compound	symmetry	functional	static relative permittivity
SmBe2ScS5	P1	ML-r²SCAN+rVV10	15.7
Ba2CdO2I2	C2/m	ML-HSEsol	11.3
Tl3Sr2PaS6	C2/m	ML-DFT-r2SCAN	20.3
CaGe2(GaO3)2	R-3	ML-DFT-HSE06	7.8
Rb2NpF8	I4/mmm	ML-r²SCAN+U and HSE06	5.79
Cs2TaF6	Fm-3m	ML-r²SCAN+rVV10 and HSE06	5.49
LaWO4Cl	Cmce	ML-DFT-r2SCAN	10.3
Be3Al2N4	P-3m1	ML-DFT-HSE06	12.9
Sr4LiCu4SbO9	P-4	ML-DFT-r2SCAN	12.9
Ba4Hf3IrO12	P-1	ML-DFT-r2SCAN	32.2
AgMg2InTe4	P-6	ML-r²SCAN and r²SCAN+rVV10	9.1
Er2WO6	P2/c	ML-DFT-r2SCAN	18.8
Zr7TiNb8O24Sb8	P1	ML-DFT-HSE06	19.4
Cu3TaTe2S2	Cmm2	ML-HSEsol	7.0
NaAlBr3	Cc	ML-r²SCAN and r²SCAN+rVV10	5.81
ZnSr2F6	P21/c	ML-DFT-r2SCAN	7.3
LiLaTiO4	P4/nmm	ML-DFT-r2SCAN	25.3
YSb3O6	Cm	ML-r²SCAN and r²SCAN+rVV10	18.3
Mn(BrO3)2	Pa-3	ML-r²SCAN+U and HSE06	6.45
AgPb2Cl5	C2/c	ML-r²SCAN and r²SCAN+rVV10	37.6
ScAsSe2S2	P-1	ML-r²SCAN and r²SCAN+rVV10	10.6
Y4O4Te3	Amm2	ML-PBEsol+U	29.4
Ba3MnSb2WO12	P1	ML-r²SCAN+U and HSE06	20.9
Ba3Hf2Se7	I4/mmm	ML-r²SCAN and r²SCAN+rVV10	46.5
Ca3Ga3TaPb2O14	P321	ML-DFT-r2SCAN	30.1
K3LuSi3O9	Pmn21	ML-DFT-r2SCAN	7.5
RaB2Se2O2	Cccm	ML-r²SCAN and r²SCAN+rVV10	7.5
MgMnF6	I4	ML-PBEsol+U	5.44
Ba2MgS3	Pnma	ML-r²SCAN and r²SCAN+rVV10	11.1
Li4FeTi2O7	Cc	ML-r²SCAN+U, with HSE06's ε∞	28.8
Mo6W4Se15S5	Pmna	ML-r²SCAN and r²SCAN+rVV10	11.7
CaLu2HfSe6	P-4m2	ML-DFT-r2SCAN	18.4